Surrogate-model predictions

| formula | symmetry | system | functional | remark | result |
|---|---|---|---|---|---|
| baddeleyite-type HfO₂ | - | pair made of an interstitial vanadium atom and a barium dopant on a hafnium site | ML-predicted DFT-HSE06 | - | pairing energy (Fermi level at the host's own trapped hole's level, positive = bound) -0.25 eV |
| 4H-SiC | P63mc | Be occupying one Si site in the first coordination shell of the Lu_Si substitutional defect | ML-HSE06 | shallow levels aren't counted | energy of the -1/-2 transition above the valence band top 1.48 eV |